Calculated results with some random noise added

At the approximate HSE06 level, the vacancy–Y complex (Va_O–Y_Hf) in monoclinic HfO2 (remark: at or just beyond a band edge in HSE06) shows a (-2/-3) defect level above the top of the valence band of 5.72 eV.

According to approximate r²SCAN, Ni_i diffusion in hexagonal BN (charge state 0) has a ΔEm for migration in the (0 0 1) plane of 0.04 eV.

According to approximate HSE06, the Si–Pt complex (Si_i–Pt_Si) in diamond cubic Si (#227) (remark: Pt_Si–Si_i(+1) has rearranged away from the named sites; Pt_Si–Si_i(0) has rearranged away from the named sites) has a (+1/0) defect level above the top of the valence band of 0.45 eV.

According to approximate HSE06, Al on Si's site next to Si on Hf's site in HfSiO4 (I41/amd) (remark: Al_Si–Si_Hf(+1) can rearrange into a lower defect; Al_Si–Si_Hf can rearrange into a lower defect; the host may rearrange around Al_Si–Si_Hf(+1)) has an E_bind (isolated defects minus complex) for Al_Si^{×} + Si_Hf^{•} ⇌ (Al_Si–Si_Hf)^{•} of 1.1 eV.

At the approximate HSE06 level, N on O's site next to interstitial Li in wurtzite ZnO (P63mc) shows an E_bind (isolated defects minus complex) for N_O′ + Li_i^{•} ⇌ (N_O–Li_i)^{×} of 0.7 eV.

At the approximate HSE06 level, the O–Ge complex (O_i–Ge_Zr) in monoclinic ZrO2 (#14) shows an E_bind (isolated defects minus complex) for Ge_Zr^{×} + O_i^{•} ⇌ (Ge_Zr–O_i)^{•} of 0.59 eV.